Estimates, from a fitted model

# ML-estimated volume per atom [Å^3]; ML-estimated bulk modulus [GPa]
LiMo2O8Sc | 12.3 90
Ce2MgRhO6 | 12.0 165
Cs4GeSe4 | 39 14.5
neodymium cobalt oxide (Nd4Co3O8) | 13.2 131
LiCa4(ScN2)3 | 14.3 105
OC3N4H2 | 10.4 11.7
PrNi4B3O10 (space group Cm) | 9.8 162
GaTe2Br | 32 21.7
PAsSe | 25 17.1
H12FeN3O15 | 9.5 19.1
N2Nb3In | 13.7 214
CaSbSe2Cl | 27 32.9
Br5FeMo | 28 16.3
Si6Cl2F3 | 19.9 22.7
AuF15O3Te3 | 14.9 17.7
KErFe3Te5 | 27 28.0
Rb3PtNO3F6 (space group P63/mmc) | 16.8 21.8
Al3O3Cl (space group Pnma) | 13.2 97
lanthanum chromium oxide (LaCrO4) | 14.2 113
Na4SrGe3O9 | 14.4 59
As4Sn2Se3 | 25 30.8
DyB2Ag2 | 14.7 121
Si20H22N2O | 15.0 18.7
NaCuCS3F | 19.0 21.3